Estimates for ideal, clean interfaces

Pm-3m TbHg(100) on Cmc21 Ca3Ti2O7(100); ML-predicted r2SCAN+rVV10 (remark: this method failed a lab check: work of separation); ideal work of separation: 1.7 J/m2
Pm-3m TiIr3(111) on P63/m Ti3Se4(10-10); ML-predicted r2SCAN+rVV10; ideal work of separation: 2.3 J/m2
Ca₄As₂O (001) with an YGe₃ (010) overlayer; ML-predicted r2SCAN+rVV10 (remark: this method failed a lab check: work of separation); ideal work of separation: 0.9 J/m2
ZrSe₂ (0001) with a MgSb₂O₆ (001) overlayer; ML-predicted r2SCAN+rVV10; ideal work of separation: 0.4 J/m2
Sr₃Sn₂O₇ (100) with a NiSb (10-11) overlayer; ML-predicted r2SCAN+rVV10 (remark: this method failed a lab check: work of separation); ideal work of separation: 1.1 J/m2
Ta (110) with a Nb₂AlC (0001) overlayer; ML-predicted r2SCAN+rVV10; ideal work of separation: 5.4 J/m2
Bi₄Se₃ (0001) with a PtGe₂ (110) overlayer; ML-predicted r2SCAN+rVV10; ideal work of separation: 0.5 J/m2
P42/mnm CrO2(101) on C2/c LaNbO4(110); ML-predicted r2SCAN+rVV10 (remark: this method failed a lab check: work of separation); ideal work of separation: 1.5 J/m2
Pm-3m FeCo(110) on R-3m Bi2Te3(0001); ML-predicted r2SCAN+rVV10 (remark: this method failed a lab check: work of separation); ideal work of separation: 1.3 J/m2
Li (110)/S-terminated 211 MAX-structured Ti₂SC (0001) interface; ML-predicted r2SCAN+rVV10 (remark: this method has passed no lab check, and failed one on pairs that react); ideal work of separation: 2.9 J/m2
PtGe (001) with a SrNbO₃ (010) overlayer; ML-predicted r2SCAN+rVV10; ideal work of separation: 1.7 J/m2
BaZnOS (010) with a CoB (210) overlayer; ML-predicted r2SCAN+rVV10 (remark: this method failed a lab check: work of separation); ideal work of separation: 0.9 J/m2